Estimates from a network trained on simulations:

compound & space group & method & static dielectric constant \\
\hline
ZnLi2GeO4 & Pc, No. 7 & ML-DFT (r2SCAN) & 6.6 \\